Estimated by a model fitted to DFT

Compound & Symmetry & System & Functional & Remark & Result \\
\hline
GaAs & - & +2 state of vacancy-mediated O_As (V_As partner), zinc-blende & surrogate r2SCAN & - & migration barrier 2.48 eV \\
monoclinic HfO2 & - & Cu_i interstitial paired with interstitial nitrogen & ML-predicted HSE06 & - & pair binding energy (Cu_i(+2) + N_i(+3) → Cu_i–N_i(+5)) -0.95 eV \\
4H-SiC & P63mc & complex of Nb at a C site and Zr substituting for C & ML-predicted HSE06 & - & complex binding energy for total charge +3 0.31 eV \\
α-Al2O3 & - & single Co interstitial with a single F interstitial as its nearest neighbour & ML-HSE06 & - & association energy for Co_i(+3) + F_i(0) → Co_i–F_i(+3) 0.39 eV \\
orthorhombic Si2N2O & - & empty N lattice site with the Fe_i defect as its nearest neighbour & estimated HSE06 & shallow levels aren't counted & thermodynamic +2/+1 level above the valence band 1.08 eV \\
α-quartz SiO2 & - & complex of an extra Si atom between lattice sites and a single C atom replacing O at nearest-neighbour separation & ML-HSE06 & shallow levels aren't counted & position of the +3/+2 level above the VBM 0.16 eV \\
MgO & Fm-3m & nearest-neighbor pair of B replacing a Mg atom and As substituting for Mg & estimated HSE06 & - & fixed-charge binding energy for As_Mg(+3) + B_Mg(+1) → As_Mg–B_Mg(+4) 0.11 eV \\
baddeleyite (ZrO2) & - & Si in place of one Zr atom next to substitutional Sn on the Zr sublattice & estimated HSE06 & - & binding energy of the 0 complex 0.31 eV \\
diamond cubic Si & Fd-3m & interstitial Co next to interstitial vanadium (V, which isn't a vacancy) & ML-predicted hybrid DFT (HSE06) & - & pair binding energy (Fermi energy at the conduction band edge, energy released on pairing) 0.93 eV \\
wurtzite GaN & - & boron substituting for gallium next to a boron atom occupying a gallium site & ML-estimated HSE06 & - & fixed-charge binding energy (q = 0) -0.05 eV \\
β-Ga2O3 & - & F_i interstitial paired with a Mn_i interstitial & ML-predicted HSE06 & shallow levels aren't counted & E(+3/+2) − E_VBM 0.29 eV \\
zinc-blende CdTe & - & W on interstitial sites, q = +1 & surrogate r2SCAN & - & migration energy 0.87 eV \\
2H-MoS2 & P63/mmc & Si on Mo's site next to interstitial Mn & ML-predicted HSE06 & - & binding energy (positive if they attract) (Fermi level at mid-gap) 2.39 eV \\
zinc-blende InP & - & F on P's site next to Mo on In's site & ML-estimated HSE06 & - & fixed-charge binding energy (q = +3) 0.09 eV \\
zinc-blende SiGe & F-43m & arsenic atom occupying a silicon site next to oxygen replacing a silicon atom, an ordered alloy & ML-HSE06 & - & binding energy (positive if they attract) (between neutral defects) 0.75 eV \\
diamond-cubic Ge & Fd-3m & nearest-neighbor pair of interstitial Ni and As substituting for Ge & ML-HSE06 & - & energy gain upon As_Ge(+1) + Ni_i(0) → As_Ge–Ni_i(+1) -0.01 eV \\
anatase TiO2 & I41/amd & Cl on O's site next to interstitial Cl & ML-predicted HSE06 & - & binding energy (positive if they attract) (Cl_O(+7) + Cl_i(+1) → Cl_O–Cl_i(+8)) -0.41 eV \\
Hf0.5Zr0.5O2 in hafnia's polar orthorhombic form, with Hf and Zr in alternate (001) planes & - & N_O-Mn_i complex & estimated HSE06 & - & stabilization energy of the pair in N_O(-1) + Mn_i(+2) → N_O–Mn_i(+1) 1.15 eV \\
ZnO & - & Zn-site Ti with an adjacent Zn vacancy [-2], wurtzite & ML-r2SCAN & - & migration barrier 1.38 eV \\
cubic Sc2O3 & Ia-3 & first-neighbour pair formed by Cd substituting for Sc and the Al_Sc substitutional defect & ML-estimated HSE06 & shallow levels aren't counted & transition level above valence band (+1/0) 0.89 eV \\
alpha-SnO & - & indium at a tin site next to titanium in place of one tin atom & ML-HSE06 & - & reaction energy gain for In_Sn(-1) + Ti_Sn(0) → In_Sn–Ti_Sn(-1) -0.01 eV \\
zinc-blende GaP & - & nearest-neighbour configuration of Ta occupying one Ga site and one Cu atom in an interstitial position & ML-estimated HSE06 & shallow levels aren't counted & transition level above valence band (+1/0) 1.79 eV \\
bixbyite In2O3 & Ia-3 & substitutional Ca on the In site adjacent to Ca on the In sublattice & ML-HSE06 & - & binding energy (positive if they attract) (between neutral defects) 0.9 eV \\
zinc-blende BAs & - & Na_B-V_B pair & estimated HSE06 & - & charge-conserving binding energy for Na_B(-1) + v_B(0) → Na_B–v_B(-1) 1.79 eV \\